Neural-network predictions for known or invented materials

Q: What does ML-r2SCAN+rVV10 give for a P6₃/mmc WSe₂(0001)/Fm3̄m Mg₂Sn(111) stack?
A: The shortest interfacial contact distance is 2.86 angstrom.